Neural-network predictions for materials that may not exist.

Ag2 Al4 Pd3 Pt1 (space group P-4m2); ML-r²SCAN; sunlight absorbed by an opaque piece 28 %